# ML estimates for known or invented materials

Compound & Symmetry & Theory & Remark & Result \\
\hline
YCa10S16 & P-1 & ML-r2SCAN & - & cohesive energy Ec 4.60 eV atom⁻¹ \\
Zr2PdAg2 & P4/mbm & ML-r2SCAN & - & ⟨ε2^inter⟩ (800–2500 nm) 33.5 \\
cobalt (0001)–zirconium silicate (100) interface & - & ML-r2SCAN+rVV10 & this method failed a lab check & Young's contact angle 127 deg \\
SrMgGa4Sn2 & R-3m & ML-r2SCAN & - & interband part of Im ε(ω) at a photon energy of 1.25 eV 43.3 \\
La3Ni7Cu2 & R-3m & ML-r2SCAN & - & interband part of Im ε(ω) at a photon energy of 2 eV 23.9 \\
K2HfTe3 & C2/m & ML-r2SCAN+rVV10 & - & C44 17.1 GPa \\
Rb2NaGaO3 & Cmme & ML-r2SCAN shifted to the HSE06 gap & - & direct optical absorption onset E_onset at 10 μm⁻¹ 5.21 eV \\
GaIn4P5 & Imm2 & ML-r2SCAN & - & maximum effective transverse piezoelectric coefficient e31,f 0.043 C/m² \\
C10H5Cl2SO2 & P-1 & ML-r2SCAN+rVV10 shifted to the HSE06 gap & - & direct optical absorption onset E_onset at 1 μm⁻¹ 2.98 eV \\
BaGa3 & P63/mmc & ML-r2SCAN & - & C44 17.3 GPa \\
RbLiPuCl5 & C2/c & ML-r2SCAN+rVV10 & - & ΔE to next CB 0.05 eV \\
sodium octafluoroprotactinate(V) (110) [I4/mmm] grown on cadmium germanium arsenide (110) [I-42d] & - & ML-r2SCAN+rVV10 & - & minimum distance across the interface d_min 2.01 Å \\
TlCu(HfO3)(OH) & P-1 & ML-r2SCAN+rVV10 & - & CB1–CB2 separation within the CBM spin channel 0.30 eV \\
Zr2PtZn16 & R3m & ML-r2SCAN & - & interband part of Im ε(ω) at a photon energy of 0.5 eV 90 \\
Ba2Pd4BSb3 & P-4m2 & ML-r2SCAN & - & interband part of Im ε(ω) at a photon energy of 5 eV 6.94 \\
Ag2CoSiS4 & Pmn21 & ML-r2SCAN & - & cohesive energy Ec 3.82 eV atom⁻¹ \\
VCrRhRu & Pmmm & ML-r2SCAN & - & L* value 84.6 \\
Sc2SiSe5 & P21212 & ML-r2SCAN+rVV10 & - & cohesive energy Ec 4.71 eV atom⁻¹ \\
ErNiGe2 & Cmcm & ML-r2SCAN & - & Re εr at 633 nm wavelength 2.1 \\
LiLaGa7Fe5 & Cmcm & ML-r2SCAN & - & interband part of Im ε(ω) at a photon energy of 0.75 eV 44.5 \\
K2CuF4 & P21/c & ML-r2SCAN & - & shear wave velocity 2.38 km/s \\
Ba3Mg2 & R-3 & ML-r2SCAN & - & Pugh ratio (K/G) 1.88 \\
Ba2MnS2F2 & P-4m2 & ML-r2SCAN and HSE06 & - & longitudinal piezoelectric d constant maximised over direction 1.1 pC/N \\
Zr2Fe2Ir13Pt10 & P3 & ML-r2SCAN & - & figure of merit ρλ along the optimal transport axis 12.9 ×10⁻¹⁶ Ω m² \\